Machine-learning estimates, not calculations

- TcP₃(100) on top of K₃OI(110): surrogate r2SCAN+rVV10 interfacial work of separation 0.46 J m⁻²
- FeRh(100) on top of SrSnO₃(010): surrogate r2SCAN+rVV10 (remark: this method failed a lab check: work of separation) interfacial work of separation 3.31 J m⁻²
- TaN(101̄0) [P6̄m2] on top of LaYO₃(001): surrogate r2SCAN+rVV10 (remark: this method failed a lab check: work of separation) interfacial work of separation 1.64 J m⁻²
- CuAu(101) on O-ended PtCoO2(01−11) (delafossite structure): surrogate r2SCAN+rVV10 (remark: this method has passed no lab check, and failed one on pairs that react) interfacial work of separation 1.8 J m⁻²
- Mo(100) on top of LaSe(100): surrogate r2SCAN+rVV10 interfacial work of separation 2.19 J m⁻²
- Zr₃Al₃C₅(0001) on top of LaPt₂(111): surrogate r2SCAN+rVV10 interfacial work of separation 3.35 J m⁻²
- hexagonal NbN(101̄0) on top of GaSb(111)A: surrogate r2SCAN+rVV10 (remark: this method failed a lab check: work of separation) interfacial work of separation 0.78 J m⁻²
- GaSb(111)A on top of SrCl₂(111): surrogate r2SCAN+rVV10 interfacial work of separation 0.22 J m⁻²